| Formula | Space group | Functional | Lowest bulk plasmon energy [eV] |
|---|---|---|---|
| ZnZrRuCu | P4mm | ML-r2SCAN | 14.3 |
| monoclinic AuCoCuSe3 | P2/m | ML-r²SCAN+rVV10 | 19.0 |
| tetragonal Al2Th | I4_1/amd | ML-r2SCAN | 14.1 |
| HfOsIr2 | P4/mmm | ML-r2SCAN | 13.9 |
| tetragonal Cu5Sc4Y | P4/mmm | ML-r2SCAN | 12.8 |
| ScHf3Os4 | Im-3m | ML-r2SCAN | 14.0 |
| tetragonal CeOsSi3 | I4mm | ML-r2SCAN | 17.6 |
| tetragonal GeMoTi2 | P4/mmm | ML-r2SCAN | 19.2 |
| hexagonal Ge6Ni6Sc | P6/mmm | ML-r2SCAN | 18.6 |
| orthorhombic Au4BaSb3 | Imm2 | ML-r²SCAN+rVV10 | 11.2 |
| CaLa2IrCo | P4/mmm | ML-r2SCAN | 10.6 |
| YZrSi4 | Amm2 | ML-r2SCAN | 17.2 |
| SnBiAs | C2/m | ML-r²SCAN+rVV10 | 14.9 |
| Tm9In8Cu12Ag4 | Pmmm | ML-r2SCAN | 12.7 |
| monoclinic Ca4Ni2Zn3 | C2/m | ML-r2SCAN | 10.7 |
| orthorhombic Al25Cu12HfPdSr3Zr | Pmmn | ML-r2SCAN | 14.8 |
| Ga2PbTe6 | C2/m | ML-r²SCAN+rVV10 | 15.3 |
| monoclinic Mn5Ni6Si | P2/m | ML-r2SCAN | 15.9 |
| rhombohedral Co2CrN2Pr4PtSr2 | R3m | ML-r2SCAN | 10.8 |
| trigonal Bi2CuGe4Ir3 | P-3 | ML-r2SCAN | 17.7 |
| rhombohedral CaO16Pt2Ru9 | R-3m | ML-r2SCAN | 15.7 |
| monoclinic Bi28Ca6Ga21Pd12 | Pm | ML-r2SCAN | 13.3 |
| tetragonal AuZnZr4 | P4/mmm | ML-r2SCAN | 14.8 |
| hexagonal NiPZr | P-62m | ML-r2SCAN | 19.8 |
| rhombohedral Br4MgPt12V3 | R-3m | ML-r2SCAN | 18.1 |
| rhombohedral Al8Sc3YZn8 | R3m | ML-r2SCAN | 14.2 |
| tetragonal BaLaNbRh3 | P4/mmm | ML-r2SCAN | 10.4 |
| orthorhombic AgSnY2 | Amm2 | ML-r2SCAN | 12.7 |
| orthorhombic AuIn8La2 | Pca2_1 | ML-r2SCAN | 11.6 |
| orthorhombic CuMnPdTi4W | Pmma | ML-r2SCAN | 13.8 |
| Sr10Cu7Ag4Sn8 | P-6m2 | ML-r2SCAN | 11.0 |
| orthorhombic In5S3 | Cmcm | ML-r²SCAN+rVV10 | 13.6 |